Machine-learning estimates, not calculations

Calculations on the orthorhombic TiSi (210)/hexagonal ZnO (10-10) interface with estimated r2SCAN+rVV10 (remark: this method failed a lab check: work of separation) yield a work of separation W_sep of 1.91 J/m2.
Calculations on the tetragonal SnO2 (100)/orthorhombic AlInN2 (100) [wurtzite (11-20)] interface with estimated r2SCAN+rVV10 yield a work of separation W_sep of 2.49 J/m2.
Calculations on CuPd(110) on PdCoO2(01−11) (delafossite structure) with estimated r2SCAN+rVV10 (remark: this method has passed no lab check, and failed one on pairs that react) yield a work of separation W_sep of 2.41 J/m2.
With estimated r2SCAN+rVV10, we obtain for the antifluorite Ir2P (100)/cubic NaCl (100) interface (remark: this method failed a lab check: work of separation) a work of separation W_sep of 0.7 J/m2.
With estimated r2SCAN+rVV10, we obtain for Al(001) on Zr-ended ZrB2(0001) (aluminium diboride structure) (remark: this method has passed no lab check, and failed one on pairs that react) a work of separation W_sep of 3.94 J/m2.
With estimated r2SCAN+rVV10, we obtain for the WC-type ZrTe (10-11)/rhombohedral IrF3 (10-14) interface (remark: this method failed a lab check: work of separation) a work of separation W_sep of 4.68 J/m2.
Calculations on the hexagonal Ti2InN (0001)/orthorhombic Ba2ZnAs2 (110) interface with estimated r2SCAN+rVV10 (remark: this method failed a lab check: work of separation) yield a work of separation W_sep of 1.54 J/m2.
With estimated r2SCAN+rVV10, we obtain for TiN (001) deposited on Ca-terminated CaTiO3 (010) (remark: this method failed a lab check: a work of adhesion's change between two substrates) a work of separation W_sep of 0.95 J/m2.